| Compound | Theory | Remark | Work of separation (WoS) [J m⁻²] |
|---|---|---|---|
| interface between Pb(111) and Sc₂Si₂O₇(111) (thortveitite structure) | ML-r²SCAN+rVV10 | this method failed a lab check | 0.37 |
| interface between Cu₃Au(111) and BP(110) (zinc blende structure) | ML-r²SCAN+rVV10 | this method failed a lab check | 2.14 |
| interface between In(101) and VSi₂(0001) (C40 structure) | ML-r²SCAN+rVV10 | this method failed a lab check | 1.70 |
| interface between Fe(110) and LaInO₃(010) (orthorhombic perovskite structure) | ML-r²SCAN+rVV10 | this method failed a lab check | 2.78 |